Predictions of a model fitted to DFT for real and hypothetical materials (not simulated directly)

## Sm₄Ti₃C₃N₁₂ (C2/m, No. 12)
ML-DFT-r2SCAN results
bulk modulus B_0: 145 GPa

## Mg₀.₅Ti₀.₅O₁.₂₉N₀.₁₄/Si
ML-r2SCAN with hybrid band edges results
remark: a learned potential made the glass; this method failed a lab check
CBO (Mg₀.₅Ti₀.₅O₁.₂₉N₀.₁₄ − Si): 0.57 eV

## Ra₉Tl₂AsH₂S₁₂Cl (Cm, No. 8)
ML-DFT-r2SCAN results
shear modulus μ: 13.8 GPa

## hexagonal LaGa₂(0001)/rhombohedral Y₆WO₁₂(112̄0) contact
ML-r2SCAN+rVV10 with HSE06 band edges results
remark: this method failed a lab check
electron injection barrier: 0.31 eV

## Sn6NbSe8 (Fm-3m)
ML-DFT-r2SCAN results
bulk modulus B_0: 50.6 GPa

## crystalline WZrC₂ in contact with SiO₂
ML-DFT-r2SCAN results
remark: a learned potential made the glass; this method failed a lab check
metal gate effective work function: 3.90 eV

## Na₂TiSb₂S₆ (C2/m, No. 12)
ML-DFT-r2SCAN results
remark: without LO-TO splitting
highest phonon wavenumber at q = 0 (without LO–TO splitting): 313 cm⁻¹

## Na₄TlAg₂F₁₁ (F4̄3m, No. 216), at T = 300 K
ML-DFT-r2SCAN results
κ_lat without phonon-isotope scattering: 1.09 W/(m·K)

## Mg₂Ti₃O₈ (Pmn2₁, No. 31), oxygen self-interstitial, in the growth regime where the defect forms most readily
ML-r2SCAN with HSE06 band edges results
remark: further charges may be stable
defect formation energy with E_F halfway between the VBM and CBM: 2.56 eV

## tetragonal K₂MgH₄(001) with a kesterite Cu₂ZnGeTe₄(001) overlayer
ML-r2SCAN+rVV10 with HSE06 band edges results
VBO (Cu₂ZnGeTe₄ − K₂MgH₄): 1.51 eV

## In₀.₅₆₂₅Al₀.₁₂₅Ga₀.₃₁₂₅Sb/InAs₁₋ₓSbₓ (x = 0.1875) interface on In₀.₈₇₅Al₀.₁₂₅As(001)
ML-HSE06 + SOC results
remark: this method failed a lab check
CBO (InAs₀.₈₁₂₅Sb₀.₁₈₇₅ − In₀.₅₆₂₅Al₀.₁₂₅Ga₀.₃₁₂₅Sb): -0.89 eV

## Cd(101̄0)/1L ZrSe₃ junction
ML-r2SCAN+rVV10 with HSE06 band edges results
remark: this method failed a lab check
electron injection barrier: 0.36 eV

## amorphous Y40Al36La13Si11 oxide
an ML model of a learned potential results
density: 4.37 g/cm³

## W₄Ir₂OGe (P4̄m2, No. 115)
ML-DFT-r2SCAN results
bulk modulus B_0: 288 GPa

## C₈H₉CoSO₆ (P1̄, No. 2)
ML-r2SCAN+rVV10 results
estimated band gap: 1.93 eV

## Pd(111)/1L MoS₂ junction
ML-r2SCAN+rVV10 results
unrelaxed W_sep: 1.46 J m-2

## Np₃Tl₂TeI₉F₆ (P1̄, No. 2)
ML-r2SCAN+rVV10 results
shear modulus μ: 7.3 GPa

## YPd₆Ge₄ (P1, No. 1)
ML-DFT-r2SCAN results
resistivity ρ at 300 K: 74 μΩ cm

## In₀.₄₃₇₅Al₀.₄₃₇₅Ga₀.₁₂₅As/HgₓMg₁₋ₓSe (x = 0.1875) interface on GaAs(001)
ML-HSE06 + SOC results
remark: this method failed a lab check
VBO (In₀.₄₃₇₅Al₀.₄₃₇₅Ga₀.₁₂₅As − Hg₀.₁₈₇₅Mg₀.₈₁₂₅Se): 1.12 eV

## fcc Cu(100)/fluorite CaF₂(110) contact
ML-r2SCAN+rVV10 with HSE06 band edges results
remark: this method failed a lab check
electron injection barrier: 3.77 eV

## IrTe₂/1L WSe₂ junction
ML-r2SCAN+rVV10 results
unrelaxed W_sep: 0.32 J m-2

## amorphous Ta45Ti34Si21 oxide
ML-r2SCAN+rVV10 results
remark: a learned potential made the glass
modulus of elasticity: 88 GPa

## NbReTe₄ (2L)
ML-r2SCAN+rVV10 results
remark: this method failed a lab check
W_sep: 0.347 J m-2

## amorphous Si-Sb-Te (32 at.% Sb and 28 at.% Te, balance Si)
ML-r2SCAN+rVV10 results
remark: a learned potential made the glass
formation energy: 0.12 eV/atom